Surrogate-model predictions:

Ga₅Ni₂O₁₂ (#5), Ni and Ga on each other's sites, charge: 0 by ML-r2SCAN+U -> energy to exchange two nearby atoms 0.04 eV
Mg4AuGe (P4/mmm), Mg and Ge on each other's sites, charge: 0 by ML-r2SCAN meta-GGA -> energy to exchange two nearby atoms 2.03 eV
SnAuAl (#194), Al and Au on each other's sites, charge: 0 by ML-r2SCAN meta-GGA -> energy to exchange two nearby atoms 0.91 eV
RbCeSeS (#160), Ce and S on each other's sites, charge: 0 by ML-r2SCAN meta-GGA -> energy to exchange two nearby atoms 7.02 eV
LaPt₂Sb₂ (#11), La and Sb on each other's sites, charge: 0 by ML-r2SCAN meta-GGA -> energy to exchange two nearby atoms 2.15 eV
RhZn3As3 (R-3), As and Rh on each other's sites, charge: 0 by ML-r2SCAN meta-GGA -> energy to exchange two nearby atoms 1.92 eV
Mg3Fe8Cd (R3m), Fe and Mg on each other's sites, charge: 0 by ML-r2SCAN meta-GGA -> energy to exchange two nearby atoms 0.48 eV
orthorhombic CoP, Co and P on each other's sites, charge: 0 by ML-r2SCAN meta-GGA -> energy to exchange two nearby atoms 4.08 eV
FeScO₃ (#62), Sc and Fe on each other's sites, charge: 0 by ML-r2SCAN meta-GGA -> energy to exchange two nearby atoms 1.17 eV
Zr₆AuIn (#123), In and Zr on each other's sites, charge: 0 by ML-r2SCAN meta-GGA -> energy to exchange two nearby atoms 0.77 eV
Bi₄SnTe₇ (#164), Bi and Sn on each other's sites, charge: 0 by ML-r2SCAN+rVV10 -> energy to exchange two nearby atoms 0.03 eV
HoTaO₄ (#15), Ta and Ho on each other's sites, charge: 0 by ML-r2SCAN meta-GGA -> energy to exchange two nearby atoms 2.51 eV
CaScBO₄ (#11), O and B on each other's sites, charge: 0 by ML-r2SCAN meta-GGA -> energy to exchange two nearby atoms 8.20 eV
LaNiAs (#109), Ni and As on each other's sites, charge: 0 by ML-r2SCAN meta-GGA -> energy to exchange two nearby atoms 1.79 eV
V₅Ru₄Si₄ (#87), V and Ru on each other's sites, charge: 0 by ML-r2SCAN meta-GGA -> energy to exchange two nearby atoms 0.25 eV
Si₄CGe₂ (#189), C and Ge on each other's sites, charge: 0 by ML-r2SCAN meta-GGA -> energy to exchange two nearby atoms 2.19 eV
Y2ScSb3 (C2/m), Sb and Y on each other's sites, charge: 0 by ML-r2SCAN+rVV10 -> energy to exchange two nearby atoms 6.28 eV
Zr2Pt2SnGe (Pm), Sn and Pt on each other's sites, charge: 0 by ML-r2SCAN meta-GGA -> energy to exchange two nearby atoms 3.41 eV
ScTa₃O₉ (#62), Sc and Ta on each other's sites, charge: 0 by ML-r2SCAN meta-GGA -> energy to exchange two nearby atoms 1.10 eV
GeNb₃Se₆ (#193), Ge and Nb on each other's sites, charge: 0 by ML-r2SCAN meta-GGA -> energy to exchange two nearby atoms 2.63 eV
W₂S₃ (#11), W and S on each other's sites, charge: 0 by ML-r2SCAN meta-GGA -> energy to exchange two nearby atoms 6.97 eV
MgBeSe₂ (#31), Mg and Be on each other's sites, charge: 0 by ML-r2SCAN+rVV10 -> energy to exchange two nearby atoms -0.17 eV
Ge₂TeS (#11), S and Te on each other's sites, charge: 0 by ML-r2SCAN+rVV10 -> energy to exchange two nearby atoms -0.06 eV
Ni₇PdSi₈ (#2), Ni and Pd on each other's sites, charge: 0 by ML-r2SCAN meta-GGA -> energy to exchange two nearby atoms -0.03 eV
CuNiCoSnS4 (I-4), Cu and Ni on each other's sites, charge: 0 by ML-r2SCAN+rVV10 -> energy to exchange two nearby atoms 0.21 eV
SbBiSe₃ (#62), Bi and Sb on each other's sites, charge: 0 by ML-r2SCAN+rVV10 -> energy to exchange two nearby atoms 0.04 eV
SrY₃Si₄ (#11), Sr and Si on each other's sites, charge: 0 by ML-r2SCAN meta-GGA -> energy to exchange two nearby atoms 4.34 eV
Zn₅Ga₃ (#123), Ga and Zn on each other's sites, charge: 0 by ML-r2SCAN meta-GGA -> energy to exchange two nearby atoms -0.01 eV
KLiZnO₂ (#12), Li and K on each other's sites, charge: 0 by ML-r2SCAN meta-GGA -> energy to exchange two nearby atoms 1.60 eV
NaBaAlWO6 (P42/mmc), Na and W on each other's sites, charge: 0 by ML-r2SCAN meta-GGA -> energy to exchange two nearby atoms 5.51 eV
Pd2ZrSn (P63/mmc), Pd and Sn on each other's sites, charge: 0 by ML-r2SCAN meta-GGA -> energy to exchange two nearby atoms 1.80 eV
CaNi₄Cu₈ (#139), Ni and Cu on each other's sites, charge: 0 by ML-r2SCAN meta-GGA -> energy to exchange two nearby atoms 0.02 eV